{"formula": "a-Ge22Se70Te8", "xc": "ML-HSE06", "remark": "a learned potential made the glass", "estimated gap without tail states [eV]": 2.22}
{"formula": "amorphous Sb90Y10 oxynitride with 19% N", "xc": "ML-HSE06", "remark": "a learned potential made the glass", "estimated gap with tail states [eV]": 2.88}
{"formula": "amorphous 38.8Sc2O3–45SiO2–9.3Al2O3–7Y2O3 (mol%)", "xc": "ML-HSE06", "remark": "a learned potential made the glass", "estimated gap with tail states [eV]": 5.47}
{"formula": "amorphous 76.5SiO2–23.5La2O3 (mol%)", "xc": "ML-r2SCAN", "remark": "a learned potential made the glass", "estimated gap with tail states [eV]": 4.56}
{"formula": "amorphous Si57Al43 oxynitride with 22% N", "xc": "ML-r2SCAN", "remark": "a learned potential made the glass", "estimated gap with tail states [eV]": 3.73}
{"formula": "a-Ge0.73Mg0.27O1.014N0.477", "xc": "ML-r2SCAN", "remark": "a learned potential made the glass", "estimated gap with tail states [eV]": 2.69}
{"formula": "a-As13Sb6Se81", "xc": "ML-r2SCAN+D3", "remark": "a learned potential made the glass", "estimated gap without tail states [eV]": 1.45}
{"formula": "amorphous Si85La15 oxide", "xc": "ML-HSE06", "remark": "a learned potential made the glass", "estimated gap with tail states [eV]": 5.90}
{"formula": "amorphous 59.2MgO–18.3Al2O3–22.5SrO (mol%)", "xc": "ML-r2SCAN", "remark": "a learned potential made the glass", "estimated gap with tail states [eV]": 3.57}
{"formula": "amorphous Si62Sr29Al6Ti3 oxide", "xc": "ML-r2SCAN", "remark": "a learned potential made the glass", "estimated gap with tail states [eV]": 3.69}
{"formula": "amorphous As16Te58Se26", "xc": "ML-HSE06", "remark": "a learned potential made the glass", "estimated gap without tail states [eV]": 1.37}
{"formula": "amorphous 47.8SiO2–43.5SrO–6Al2O3–2.7Y2O3 (mol%)", "xc": "ML-r2SCAN", "remark": "a learned potential made the glass", "estimated gap with tail states [eV]": 4.30}
{"formula": "amorphous Si42Al38Ta20 oxynitride with 16% N", "xc": "ML-HSE06", "remark": "a learned potential made the glass", "estimated gap with tail states [eV]": 4.01}
{"formula": "a-As17Si12Te71", "xc": "ML-HSE06", "remark": "a learned potential made the glass", "estimated gap without tail states [eV]": 1.40}
{"formula": "amorphous Si12Ge21As4Se63", "xc": "ML-r2SCAN+D3", "remark": "a learned potential made the glass", "estimated gap without tail states [eV]": 1.80}
{"formula": "a-Si0.78Sr0.22O0.946N0.556", "xc": "ML-HSE06", "remark": "a learned potential made the glass", "estimated gap with tail states [eV]": 4.27}
{"formula": "amorphous 69.1SiO2–23.5Al2O3–7.4TiO2 (mol%)", "xc": "ML-HSE06", "remark": "a learned potential made the glass", "estimated gap with tail states [eV]": 4.65}
{"formula": "amorphous 63.9SrO–24.5Y2O3–11.6Sc2O3 (mol%)", "xc": "ML-r2SCAN", "remark": "a learned potential made the glass", "estimated gap with tail states [eV]": 3.49}
{"formula": "amorphous As20S80", "xc": "ML-r2SCAN+D3", "remark": "a learned potential made the glass", "estimated gap without tail states [eV]": 2.23}
{"formula": "amorphous As78Ta22 oxide", "xc": "ML-HSE06", "remark": "a learned potential made the glass", "estimated gap with tail states [eV]": 4.45}
{"formula": "amorphous Sb87Ta13 oxide", "xc": "ML-HSE06", "remark": "a learned potential made the glass", "estimated gap with tail states [eV]": 3.57}
{"formula": "a-Ga13As8Te71Se8", "xc": "ML-HSE06", "remark": "a learned potential made the glass", "estimated gap without tail states [eV]": 1.27}
{"formula": "amorphous As63La37 oxide", "xc": "ML-r2SCAN", "remark": "a learned potential made the glass", "estimated gap with tail states [eV]": 3.70}
{"formula": "amorphous Ge8S92", "xc": "ML-HSE06", "remark": "a learned potential made the glass", "estimated gap without tail states [eV]": 3.28}